Surrogate-model predictions

When a complex of an Al_In substitution and substitutional Li on the In sublattice in bixbyite In2O3 is calculated with estimated HSE06, the E_B (neutral) is 0.38 eV.

When a nearest-neighbor pair of a Cu interstitial and Cu substituting for Si in alpha-quartz SiO2 in P3221 is calculated with estimated HSE06, the binding energy (positive if they attract) (between neutral defects) is 7.75 eV.